Estimates for ideal, clean interfaces

Fm-3m NdS(100) on P63/mmc CuScO2(11-22) | surrogate r²SCAN+rVV10 (remark: this method failed a lab check: work of separation) | work of separation: 1.7 J/m2
I-43m Pd16S7 (110)/R-3m RbSmS2 (10-14) stack | surrogate r²SCAN+rVV10 (remark: this method failed a lab check: work of separation) | work of separation: 1.2 J/m2